{"compound": "glassy HfZrP (atomic ratio Hf:Zr:P = 40:39:21)", "method": "ML-r2SCAN meta-GGA", "remark": "a learned potential made the glass", "material density [g/cm^3]": 9.46}
{"compound": "amorphous Ca55Fe24Al21 oxynitride with 41% N", "method": "ML-r²SCAN+rVV10", "remark": "a learned potential made the glass", "material density [g/cm^3]": 3.38}
{"compound": "SbSeS glass (atomic ratio Sb:Se:S = 30:38:32)", "method": "ML-r²SCAN+rVV10", "remark": "a learned potential made the glass", "material density [g/cm^3]": 4.46}
{"compound": "Al–Ti–O–N glass (27.5 at.% Al, 12.4 at.% Ti, 48.1 at.% O and 12 at.% N)", "method": "ML-r²SCAN+rVV10", "remark": "a learned potential made the glass", "material density [g/cm^3]": 3.46}
{"compound": "In–P–Zr–O glass (26.1 at.% In, 8.7 at.% P, 1.4 at.% Zr and 63.8 at.% O)", "method": "ML-r²SCAN+rVV10", "remark": "a learned potential made the glass", "material density [g/cm^3]": 5.77}
{"compound": "glassy CaFeB (atomic ratio Ca:Fe:B = 47:22:31)", "method": "ML-r2SCAN meta-GGA", "remark": "a learned potential made the glass", "material density [g/cm^3]": 2.60}
{"compound": "a-As40Ga24S36", "method": "ML-r²SCAN+rVV10", "remark": "a learned potential made the glass", "material density [g/cm^3]": 3.99}
{"compound": "amorphous La66Nb34 oxide", "method": "ML-r²SCAN+rVV10", "remark": "a learned potential made the glass", "material density [g/cm^3]": 5.80}